Note: every value here is a machine-learned estimate of the named method's result; none was calculated or measured. Some random noise has been added.

With the ML-estimated r²SCAN functional, the dopant segregation energy for interstitial Ag in the interfacial region of VGe2/Si(001) (remark: an idealized interface) works out to -1.8 eV.
We consider Ga on the Si sublattice at the Si(001) face beneath a layer of a-Y0.8Al0.2O1.5 (remark: an idealized interface; a learned potential made the glass), for which the ML-estimated r²SCAN interface segregation energy is about -0.1 eV.
With exchange and correlation described by ML-estimated r²SCAN, the dopant segregation energy for the Zn_Ge substitutional defect at the Ge(110) face beneath a layer of Ag (remark: an idealized interface) is -0.45 eV.
The short answer is that the ML-estimated r²SCAN segregation energy (negative when the best interface site is more stable than a site inside the semiconductor) for the Zn_i defect at the interface that Ge(111) forms with PdGe (remark: an idealized interface) is -2.7 eV.
The table lists the ML-estimated r²SCAN segregation energy for the Cl interstitial at the interface of Ge(111) with an overlayer of TiAl3 (remark: an idealized interface) as -2.3 eV.
Modelling interstitial Pd located at the SiGe(001)/TaC boundary (remark: an idealized interface) with ML-estimated r²SCAN, one finds that the segregation energy (energy change on moving the dopant from inside the semiconductor to its most stable interface site) is about -2.1 eV.
The bulk-to-interface transfer energy (dopant energy at the best interface site minus that in the semiconductor) for a single Te atom replacing Si located at the Si(110)/TaB boundary (remark: an idealized interface), according to ML-estimated r²SCAN, is -1.97 eV.
Note on an interstitial C atom at the interface between Lu and Si(110) (remark: an idealized interface): segregation energy (minimum dopant energy over interface sites minus its energy within the semiconductor) with ML-estimated r²SCAN is about -3.10 eV.
Our ML-estimated r²SCAN estimate of the interfacial segregation energy (energy at the preferred interface site, taking the semiconductor interior as zero) for a single Cr interstitial at the interface between Hf5Ge3 (Mn5Si3 type) and SiGe(110) (remark: an idealized interface) is -1.4 eV.
